Surrogate-model predictions for real and hypothetical materials:

LaZrGe3 (space group P63/mmc) | ML-r2SCAN | width of the energy range where the principal components of Re ε differ in sign 0.000 eV
Ta4SiB2P (space group P-6m2) | ML-r2SCAN | volume-specific absorption cross-section σ_abs/V of a small sphere in H₂O (400–700 nm) 11.9 μm²/μm³
K9Mg3Be2H19 (space group I4/mcm) | ML-r2SCAN | ⟨ħω_LO⟩ 80.3 meV
Y4GeS4 (space group C2/m) | ML-r2SCAN | reflectivity at the dip 25.0 %
RbFrZnBr4 (space group P21/m) | ML-r²SCAN+rVV10 shifted to the HSE06 gap | double refraction for 589 nm light 0.0178
Mg3Zr2Al2 (space group Immm) | ML-r2SCAN | density of states at the Fermi energy 0.461 per eV per atom
Ni3Zn(OH)6Cl2 (space group R-3m) | ML-r²SCAN shifted to the HSE06 gap | static refractive index n(0) 1.76
Pnma CaTiO3(010) on P42/nmc ZrO2(001) | ML-r²SCAN+rVV10 with HSE06 band edges | band offset CBM(CaTiO3) − CBM(ZrO2) -0.87 eV